{"formula": "3C-Ag(111) deposited on cubic aluminum phosphide (110)", "xc": "ML-r2SCAN+rVV10 with HSE06 band edges", "remark": "this method failed a lab check", "n-type SBH [eV]": 0.83}
{"formula": "orthorhombic RuGa2(001) covered by cubic mercuric fluoride (100)", "xc": "ML-r2SCAN+rVV10 with HSE06 band edges", "Ev(film) - Ev(substrate) [eV]": -2.49}
{"formula": "amorphous Pr0.8Si0.2O1.16N0.29 gate dielectric on SiGe", "xc": "ML-r2SCAN with hybrid band edges", "remark": "a learned potential made the glass; this method failed a lab check; 4f levels left out", "conduction band offset (CBO, the insulator minus the semiconductor) [eV]": 1.84}
{"formula": "SnTi9Si2C6", "sg": "P-3m1", "case": "Ti–Si antisite pair, charge: 0", "xc": "ML-r2SCAN meta-GGA", "E_f (close antisite pair) [eV]": 3.56}
{"formula": "Ca4Si2O7F2", "sg": "P21/c", "case": "Dy on Ca's site", "xc": "ML-r2SCAN with HSE06 band edges", "remark": "further charges may be stable; 4f levels left out", "(0/-1) thermodynamic transition level above the valence band edge [eV]": 6.10}
{"formula": "La2AlWN5", "sg": "P1", "xc": "ML-G0W0 with spin-orbit coupling", "predicted Eg [eV]": 2.57}
{"formula": "Cd3Sr5", "sg": "I4/mcm", "xc": "ML-r2SCAN meta-GGA", "bulk modulus K [GPa]": 20.6}
{"formula": "La3AuSnS7", "sg": "P63", "xc": "ML-r2SCAN+rVV10", "enthalpy of formation [eV per atom]": -1.77}
{"formula": "interface between nickel monoboride and aluminum antimonide (001)", "xc": "ML-r2SCAN with HSE06 band edges", "remark": "this method failed a lab check", "n-type SBH [eV]": 0.93}
{"formula": "P in Ni at 850 K", "xc": "ML-r2SCAN meta-GGA", "Gibbs free energy of grain boundary segregation [eV]": -1.01}
{"formula": "Pt", "sg": "Fm-3m", "case": "dilute W solute", "xc": "ML-r2SCAN meta-GGA", "E_sol relative to the pure solute element [eV]": -1.91}
{"formula": "Mn2RaSb2", "sg": "I4/mmm", "case": "(103) slab, from the bulk band edges", "xc": "ML-HSE06 hybrid DFT", "ionization potential (IP) [eV]": 3.97}
{"formula": "Cu3VZr2", "sg": "R-3m", "case": "(11-20) slab", "xc": "ML-GGA-PBEsol", "surface energy γ [J m⁻²]": 2.09}
{"formula": "junction between BiAlO3 and BaxPb1−xTiO3 (x = 0.5) (substrate: SrTiO3(001))", "xc": "an ML model of a dielectric-dependent hybrid + spin-orbit coupling", "remark": "this method failed a lab check", "Ec(second layer) - Ec(first layer) [eV]": 0.08}
{"formula": "AgCsI2", "sg": "I4/mcm", "case": "(312) slab", "xc": "ML-r2SCAN meta-GGA", "surface energy γ [J m⁻²]": 0.14}
{"formula": "a-SiO2-TiO2-GeO2 (molar ratio 42:35:23)", "xc": "ML-r2SCAN meta-GGA", "remark": "a learned potential made the glass", "static dielectric constant": 7.5}
{"formula": "amorphous Hf85La12Si3 oxide", "xc": "ML-r2SCAN+rVV10", "remark": "a learned potential made the glass", "formation energy per atom (E_form) [eV per atom]": -3.73}
{"formula": "Ga2IrCu3", "sg": "R-3m", "case": "(21-31) surface", "xc": "ML-r2SCAN meta-GGA", "WF [eV]": 4.54}
{"formula": "La2WO7", "sg": "Pbca", "case": "neutral W vacancy (V(W)), W-rich", "xc": "ML-r2SCAN+rVV10", "formation energy E_f [eV]": 13.39}
{"formula": "In6ZnSr", "sg": "P4/mmm", "case": "In–Zn antisite pair, charge: 0", "xc": "ML-r2SCAN meta-GGA", "E_f (close antisite pair) [eV]": 0.15}
{"formula": "In(101) on BaF2(111) (fluorite structure)", "xc": "ML-r2SCAN+rVV10 with HSE06 band edges", "n-type SBH [eV]": 3.01}
{"formula": "Ra2Ag2NiO2Se2", "sg": "Pbcn", "case": "Ag migration by the vacancy mechanism, charge: 1, path: the easiest", "xc": "ML-r2SCAN on a learned potential's paths", "diffusion barrier [eV]": 0.24}
{"formula": "PdCuLa", "sg": "Pnma", "case": "neutral Cu vacancy (V(Cu)), Cu-rich", "xc": "ML-r2SCAN meta-GGA", "formation energy E_f [eV]": 0.45}
{"formula": "junction between indium arsenide and AlxGa1−xAs (x = 0.75) (substrate: AlAs0.25Sb0.75(001))", "xc": "ML-HSE06 + spin-orbit coupling", "remark": "this method failed a lab check", "Ev(first layer) - Ev(second layer) [eV]": 0.14}
{"formula": "a-Si0.48Ta0.26Y0.26O1.17N0.55", "xc": "an ML model of a learned potential", "ρ [g cm⁻³]": 5.02}
{"formula": "junction between Si1−xGex (x = 0.53125) and germanium (substrate: GaAs(001))", "xc": "ML-HSE06 + spin-orbit coupling", "remark": "this method failed a lab check", "Ec(second layer) - Ec(first layer) [eV]": 0.25}
{"formula": "MnCu3Se2Te2", "sg": "C2", "xc": "ML-r2SCAN meta-GGA", "elastic shear modulus [GPa]": 12.9}
{"formula": "WLaSbO6", "sg": "P2_12_12_1", "case": "O vacancy (V(O)), at the allowed chemical potentials that minimize its formation energy", "xc": "ML-r2SCAN with HSE06 band edges", "remark": "further charges may be stable", "formation energy ΔEf with the Fermi level at the center of the bandgap [eV]": 1.07}
{"formula": "a-SiO2–Al2O3–P2O5 (67.5 mol% SiO2, 27.8 mol% Al2O3, 4.6 mol% P2O5)", "xc": "ML-r2SCAN meta-GGA", "remark": "a learned potential made the glass", "static dielectric constant": 5.05}
{"formula": "gold(111)/calcium tungstate (112)", "xc": "ML-r2SCAN+rVV10 with HSE06 band edges", "n-type SBH [eV]": 2.11}
{"formula": "a-Si76N18O6 (mass density 2.291 g cm⁻³)", "xc": "ML-r2SCAN+rVV10", "remark": "a learned potential made the glass", "Young's modulus [GPa]": 118}
{"formula": "C2H4N3O4PZn", "sg": "Pca2_1", "case": "substitutional Mg impurity at the C site (Mg(C))", "xc": "ML-HSE06 hybrid DFT", "remark": "further charges may be stable", "(0/-1) thermodynamic transition level above the valence band edge [eV]": 2.93}